In place of calculations or measurements, all entries below give a machine-learned model's estimate of what the named method would yield. Some random noise has been added.

Estimated r2SCAN puts the dopant segregation energy for the S interstitial at an interface site in the PtGe2/Si(001) stack (remark: an idealized interface) at -2.1 eV.
Applied to ruthenium diboride-type OsB2(210) covered first with B at 0.83 monolayer coverage and then with Ir(111) (remark: not checked against measurements), estimated r2SCAN gives the relaxed separation energy per unit area as 3.1 J/m2.
Density functional theory with estimated HSE06 puts the binding energy (neutral pair relative to its separate neutral parts, positive if bound) for a single Ta interstitial adjacent to substitutional Al on the Si site in SiGe, ordered as zinc blende (the real alloy is random) at 1.44 eV.
The predicted pair stabilization energy (energy saved by combining two neutral defects into a neutral complex) for monolayer MoS2 containing a single Mn adatom and a single Cr adatom as nearest neighbours, using estimated HSE06, is about 3.5 eV.
Next is Re(0001)/Pb-ended PbTiO3(100) (tetragonal perovskite structure) with 0.45 ML of Mg between film and substrate (remark: not checked against measurements), where estimated r2SCAN puts the film-substrate work of separation (including relaxation, with the impurity remaining on the surface where it is more stable) at about 1.70 J/m2.
Based on estimated r2SCAN+rVV10, the relaxed interfacial work of separation for Pt(111) bonded to MgGa2O4(001) (spinel structure) with 5.8e14 B atoms per square centimetre in between (remark: this method failed a lab check: a work of adhesion's change between two substrates) is estimated at 1.9 J/m2.
The estimated r2SCAN interfacial work of separation for an overlayer of Ru(0001) on rock salt-type LiF(001) with 0.43 ML of Si at the buried interface (remark: not checked against measurements) is 0.2 J/m².
As for 3C-SiC with Sr substituting for Si sitting right next to vanadium at an interstitial site, the pair stabilization energy (energy saved by combining two neutral defects into a neutral complex) with estimated HSE06 comes out at 3.04 eV.
Entry for the Ba(110)/VC(110) (rock salt structure) interface after the addition of 3.7e14 H atoms per square centimetre (remark: this method has passed no lab check, and failed one on pairs that react): estimated r2SCAN+rVV10 separation energy per unit area (after relaxation, impurity kept on the side that minimizes the energy) = 2.4 J/m2.
For the Zn(0001)/C-ended WC(0001) (tungsten carbide structure) boundary decorated with O impurities at 9.8e14 cm⁻² (remark: not checked against measurements), estimated r2SCAN gives the relaxed work of adhesion as about 1.71 J/m².
We consider an extra C atom on the monolayer directly beside an extra F atom on the monolayer in monolayer MoSe2, for which the estimated HSE06 pair binding strength (energy by which the neutral pair lies below its separate neutral constituents) is 1.0 eV.
Estimated HSE06 | the Sr-on-Si substitution and an extra Cu atom between lattice sites side by side in Si | defect-pair binding energy (all species neutral, positive for attraction) | 2.4 eV
Evaluating the binding energy (energy released when two neutral defects form a neutral pair) for Cl substituting for F and the N-on-F substitution side by side in CaF2 with estimated HSE06 gives about 1.1 eV.
With the estimated r2SCAN functional, the best-site segregation energy (interface minus semiconductor interior) for one Cr atom in an interstitial position located at the Si(001)/amorphous Ga2O3 boundary (remark: an idealized interface; a learned potential made the glass) works out to 0.23 eV.
Result for a defect pair in monolayer MoSe2 with a single Te atom replacing Se next to substitutional Mn on the Mo site (remark: all defects neutral), estimated HSE06 level, pair binding energy: about 0.4 eV.
For a pair of adjacent defects in Cu2O comprising a single Nb atom replacing Cu and the Cu interstitial, the binding energy (energy released when two neutral defects form a neutral pair) expected from estimated HSE06 is about 1.2 eV.
Based on estimated HSE06, the pair binding energy (energy of the isolated neutral defects minus that of the neutral pair) for one vanadium atom adsorbed on the sheet and O substituting for Se in adjacent positions in the monolayer MoSe2 lattice is estimated at about 0.9 eV.
Estimated HSE06 puts the neutral binding energy (referenced to the two isolated neutral defects, positive if pairing is favoured) for a complex of the Cl-on-Sb substitution and Ca on the Ga sublattice at nearest-neighbour separation in zinc-blende GaSb at about 2.1 eV.
